According to ML-r²SCAN, Sr in Mo at 450 K has a free energy of grain boundary segregation of -2.25 eV. At the ML-r²SCAN+rVV10 with HSE06 band edges level, O on Se's site in InSe (P63/mmc) (in the growth that favours it most) (remark: further charges may be stable) shows a midgap formation energy of 0.77 eV. According to ML-r²SCAN, NiSnO3 (Pnma) has a r2SCAN electronic dielectric constant of 4.82. At the ML-HSE level, ordered Ga0.25Al0.75Sb0.5As0.5 (P-4m2) shows an estimated band gap of 1.33 eV. At the ML-r²SCAN level, Y2Al2InNi5Pt2 (P4/mmm) shows an ωp of 4.10 eV. At the ML-r²SCAN+rVV10 with HSE06 band edges level, monolayer SnO on Pd(110) (remark: this method failed a lab check) shows a Schottky barrier Φn of 2.19 eV. At the ML model of a learned potential level, amorphous Si42Al35La23 oxide shows a mass density of 3.51 g/cm^3. According to ML-r²SCAN+rVV10 with HSE06 band edges, CuAl2(110) (I4/mcm) on a GaN(11-20) (P63mc) substrate (remark: this method failed a lab check) has a Schottky barrier Φn of 0.96 eV. At the ML-r²SCAN level, magnesium gallate (MgGa2O4) (Pnma) shows an optical permittivity ε_opt of 3.77. According to ML-r²SCAN, Na3Er2Sc4As3S6 (P4/mmm) (remark: without LO-TO splitting) has a top zone-centre optical mode of 346 cm^-1. At the ML model of the study of a defect (r²SCAN, against HSE06's band edges) level, a vanadium substitutional on Zr in orthorhombic PZO (remark: further charges may be stable) shows a defect formation energy E_f (EF at midgap, most favorable chemical potentials) of 0.57 eV. At the ML-GGA-PBEsol level, YCo2Ge2 (P4/nmm) shows a resistivity ρ at 300 K of 54 μΩ cm.